Surrogate-model predictions

Crystal  Symmetry  Case  Theory  Remark  Result
HfO2  Pca21  complex of an Y atom occupying a Hf site and a Cr interstitial  ML-predicted HSE06  shallow levels aren't counted  transition level above valence band (-2/-3) 5.5 eV
4H-SiC  -  one K atom in place of a host Si atom immediately neighbouring a single Sc atom replacing Si  ML-predicted HSE06  -  binding energy (positive if they attract) (between neutral defects) 0.97 eV